{"formula": "monoclinic BaSr2Ac9Cu6P12", "sg": "C2/m, monoclinic", "xc": "ML-r²SCAN", "E_f [eV/atom]": -1.29}
{"formula": "BaVS3", "sg": "Cc", "case": "(100) surface, from the bulk band edges", "xc": "ML-HSE", "IP [eV]": 5.46}
{"formula": "interface between Sc2Pt and O-terminated diamond (111)", "xc": "ML-r²SCAN", "interface energy [J/m^2]": -6.59}
{"formula": "Rb4NaNb5O15", "sg": "Pm", "case": "at 300 K", "xc": "ML-r²SCAN", "κ_lat without phonon-isotope scattering [W m-1 K-1]": 2.63}